Machine-learning estimates, not calculations

estimated r2SCAN+rVV10 predicts that lead sulfide (100) [Fm3̄m] on AgScO₂(0001) [R3̄m] has an interfacial work of separation of 1.38 J/m^2.
estimated r2SCAN+rVV10 gives AgMg(110) in contact with Ta-ended tantalum nitride (0001) (ε-TaN structure) (remark: this method has passed no lab check, and failed one on pairs that react) an interfacial work of separation of 3.62 J/m^2.
estimated r2SCAN+rVV10 predicts that Nb₄AlC₃(0001) [P6₃/mmc] on AlTi₄N₃(0001) [P6₃/mmc] has an interfacial work of separation of 4.82 J/m^2.
estimated r2SCAN+rVV10 predicts that Nb₃Te₄(101̄0) [P6₃/m] on calcium titanate (010) [Pnma] (remark: this method failed a lab check: work of separation) has an interfacial work of separation of 0.99 J/m^2.
estimated r2SCAN+rVV10 gives silver(001) in contact with tungsten trioxide (010) (monoclinic tungsten trioxide type) (remark: this method failed a lab check: a work of adhesion's change between two substrates) an interfacial work of separation of 0.65 J/m^2.
estimated r2SCAN+rVV10 predicts that platinum manganese (001) [P4/mmm] on PtIn₂(111) [Fm3̄m] has an interfacial work of separation of 2.52 J/m^2.
estimated r2SCAN+rVV10 gives Ru₅Si₃(100) [Pbam] on Hf₅Te₄(110) [I4/m] an interfacial work of separation of 2.51 J/m^2.
estimated r2SCAN+rVV10 gives Al(001) on Ta-ended TaN(0001) (tungsten carbide structure) (remark: this method has passed no lab check, and failed one on pairs that react) an interfacial work of separation of 4.51 J/m^2.
estimated r2SCAN+rVV10 predicts that NbBO₄(110) [I4₁/amd] on boron suboxide (101̄1) [R3̄m] has an interfacial work of separation of 3.33 J/m^2.
estimated r2SCAN+rVV10 gives Zr₃O(0001) [R3̄c] on titanium ditelluride (0001) [P3̄m1] an interfacial work of separation of 1.95 J/m^2.
estimated r2SCAN+rVV10 gives manganese(II) fluoride (110) [P4₂/mnm] on magnesium bromide (0001) [P3̄m1] an interfacial work of separation of 0.21 J/m^2.
estimated r2SCAN+rVV10 gives cobalt monosilicide (100) [P2₁3] on IrGe₄(101̄1) [P3₁21] an interfacial work of separation of 2.4 J/m^2.
estimated r2SCAN+rVV10 gives nickel diantimonide (010) [Pnnm] on strontium nitride bromide (101̄1) [R3̄m] (remark: this method failed a lab check: work of separation) an interfacial work of separation of 0.53 J/m^2.
estimated r2SCAN+rVV10 predicts that Fd-3m LuIr2(100) on R-3c LaCuO3(01-12) has an interfacial work of separation of 5.22 J/m^2.
estimated r2SCAN+rVV10 gives niobium monoboride (111) [Cmcm] on dicobalt silicide (101) [Pnma] an interfacial work of separation of 5.38 J/m^2.
estimated r2SCAN+rVV10 predicts that Ta(110) on Y-ended YB2(0001) (aluminium diboride structure) (remark: this method has passed no lab check, and failed one on pairs that react) has an interfacial work of separation of 2.85 J/m^2.
estimated r2SCAN+rVV10 gives PtCoO₂(0001) [R3̄m] on copper monotelluride (001) [Pmmn] an interfacial work of separation of 2.62 J/m^2.
estimated r2SCAN+rVV10 gives Al₃Sc(111) in contact with hafnium silicate (100) (zircon type) (remark: this method failed a lab check: a work of adhesion's change between two substrates) an interfacial work of separation of 0.98 J/m^2.
estimated r2SCAN+rVV10 predicts that actinium dihydride (110) [Fm3̄m] on PdCoO₂(011̄2) [R3̄m] has an interfacial work of separation of 2.16 J/m^2.
estimated r2SCAN+rVV10 gives rhenium(0001) [P6₃/mmc] on V₃Sn(110) [Pm3̄n] an interfacial work of separation of 5.61 J/m^2.
estimated r2SCAN+rVV10 predicts that zinc diphosphide (001) [P4₃2₁2] on praseodymium nitride (100) [Fm3̄m] has an interfacial work of separation of 1.11 J/m^2.
estimated r2SCAN+rVV10 gives I4/mcm V5Si3(110) on P3121 GaPO4(10-12) (remark: this method failed a lab check: work of separation) an interfacial work of separation of 2.71 J/m^2.
estimated r2SCAN+rVV10 predicts that P63/mmc BN(0001) on Fddd BaAu2P4(011) has an interfacial work of separation of 0.33 J/m^2.
estimated r2SCAN+rVV10 predicts that lanthanum oxychloride (001) [P4/nmm] on strontium fluoride (111) [Fm3̄m] has an interfacial work of separation of 0.28 J/m^2.